Approximate values from a learned model for known or invented materials (not first-principles results)

ML-r2SCAN+rVV10 run on amorphous Zn0.41K0.31Hf0.18In0.1Ox (remark: a learned potential made the glass) finished: Young's modulus E = 62 GPa
ML-r2SCAN+rVV10 with HSE06 band edges run on R-3m CaCN2(01-12) on P3121 Te(10-10) finished: valence band offset Ev(CaCN2) − Ev(Te) = -0.99 eV
ML-DFT-r2SCAN run on Zr2Ti4Nb4Ir9 (P4/mmm) finished: Drude plasma frequency = 4.85 eV
ML-r2SCAN+rVV10 run on amorphous Zn0.82Si0.14Sn0.04Ox (remark: a learned potential made the glass) finished: density ρ = 5.08 g/cm³
ML-r2SCAN+rVV10 run on amorphous Y0.69Si0.26Ba0.05Ox (remark: a learned potential made the glass) finished: density ρ = 4.61 g/cm³
ML-DFT-r2SCAN run on VPt (Pmma), neutral vanadium vacancy (Vac_V), V-rich growth conditions finished: ΔEf = 2.58 eV
ML-r2SCAN with HSE06 band edges run on BaSr4Ti5O15 (P4/mmm), H dopant on an O site (H_O) (remark: further charges may be stable) finished: (0/−1) defect level above the top of the valence band = 3.42 eV
ML-DFT-r2SCAN run on Li2Cu2Si4O11 (P-1) finished: compression modulus = 64 GPa
ML-DFT-HSE06 run on Ag3NSeO3 (R3c), N vacancy (V_N) (remark: further charges may be stable) finished: (0/−1) defect level above the top of the valence band = 1.34 eV
ML-DFT-HSE06 run on SrZn3Se4 (P-43m), Li dopant on a Zn site (Li_Zn) (remark: further charges may be stable) finished: (0/−1) defect level above the top of the valence band = 0.24 eV
ML-DFT-r2SCAN run on crystalline ZrW on a-HfO2, with 4.5 interfacial O atoms per nm² (remark: a learned potential made the glass; this method failed a lab check) finished: effective metal work function = 3.72 eV
ML-r2SCAN+rVV10 run on Be3TeS2 (Cmc21) finished: compression modulus = 83 GPa
ML-DFT-r2SCAN run on LaMg2Au2Bi2 (R-3m) finished: estimated band-gap energy = 0.00 eV
ML-DFT-r2SCAN run on ScB2C4 (P3_121) finished: estimated band-gap energy = 0.00 eV
ML-r2SCAN+rVV10 run on ML α-In2Se3 (octahedral In down) in contact with Ag (100) finished: rigid work of separation = 0.91 J/m^2
ML-r2SCAN with HSE06 band edges run on O-terminated diamond (001)–RhSn2 interface (remark: this method failed a lab check) finished: n-type barrier height = 3.20 eV